{"formula": "AlPdCaSr", "sg": "Amm2", "xc": "ML-DFT-r2SCAN", "hydrostatic bulk modulus [GPa]": 33}